Approximate values: calculated results with some random noise added.

Checked the approximate hybrid DFT (HSE06) complex binding energy for neutral defects (isolated defects minus complex) for B on Si's site next to P on Si's site in α-quartz SiO2 (P3221) and got about 5.95 eV.
[approximate DFT (r2SCAN)] The unrelaxed W_sep for a film of crystalline V on amorphous Al2O3, interfacial oxygen 7 nm⁻² (remark: a learned potential made the glass) is 1.54 J/m2.
As for vacancy-mediated Hf diffusion on the Al sublattice in corundum Al2O3 (q = -2), the migration energy barrier E_m parallel to the (0 0 1) plane with approximate DFT (r2SCAN) comes out at 2.81 eV.
[approximate DFT (r2SCAN)] The complex binding energy for N_O^• + Li_i^• -> (N_O–Li_i)^•• (isolated defects minus complex) for N on O's site next to interstitial Li in β-Ga2O3 (C2/m) is about -0.29 eV.
In the case of C-doped Ir at 900 K, the segregation energy at the most favorable site from approximate DFT (r2SCAN) is about -1.7 eV.
The short answer is that the approximate DFT (r2SCAN) (+1/0) thermodynamic transition level above the valence band edge for Cd on Ga's site next to S on N's site in wurtzite GaN (P63mc) is about -0.8 eV.
